Estimates, from a fitted model

Columns: ML-estimated elastic constant c33 [GPa]; ML-estimated thermal conductivity [W/(cm K)]; ML-estimated volume per atom [Å³]; ML-estimated thermal expansion coefficient [10⁻⁶/K]
Ba3ZnF8 is 89, 0.0164, 16.3, 18.1
ZrOs2Si2 is 368, 0.205, 15.2, 7.0
BaYHf4N7 (P63mc) is 333, 0.0352, 14.0, 6.6
lutetium hydroxide is 118, 0.0305, 8.5, 13.8
molybdenum dinitride is 830, 0.56, 9.7, 5.0
Cd₅Ge is 75, 0.342, 21, 26.4
ScMn₅.₄Pt₀.₆Ge₆ is 298, 0.0313, 14.7, 13.0
YMnS₃ is 125, 0.0149, 20, 12.8
Al₅Zn₄Ni is 171, 0.61, 15.1, 18.2
Y0.25Sc0.75 is 95, 0.129, 27, 10.2